Properties predicted by machine learning for known or invented materials (not simulated directly):

MgTa on amorphous SiO2 / ML-r2SCAN (remark: a learned potential made the glass) / W_sep (unrelaxed) 1.28 J m⁻²
La12IrAl4 (Im-3m), (100) surface / ML-r2SCAN / surface energy per unit area 0.85 J m⁻²
Mg₀.₉₃₇₅Cd₀.₀₆₂₅S/GaP interface, (001) orientation, at the in-plane lattice constant of GaAs / ML-HSE06 + spin-orbit coupling (remark: this method failed a lab check) / ΔEc (GaP relative to Cd₀.₀₆₂₅Mg₀.₉₃₇₅S) -0.42 eV
HfSi on amorphous HfO2 / ML-r2SCAN (remark: a learned potential made the glass) / W_sep (unrelaxed) 2.54 J m⁻²
Sr7TaGe2NO10 (Pmc21) / ML-r2SCAN (remark: without LO-TO splitting) / highest phonon wavenumber at q = 0 (without LO–TO splitting) 823 cm^-1
triclinic Fr(H₂MoO₃)(HMoO₃) (P1, no. 1) / ML-r2SCAN / predicted energy band gap 1.49 eV
orthorhombic Ru₃Sn (0 1 0) surface (Pmmn, no. 59) / ML-PBEsol / workfunction 4.60 eV
trigonal CaMg₂N₂ (101̄1)/cubic SrPd₂ (100) junction / ML-r2SCAN+rVV10 (remark: this method failed a lab check) / work of separation W_sep 1.54 J m⁻²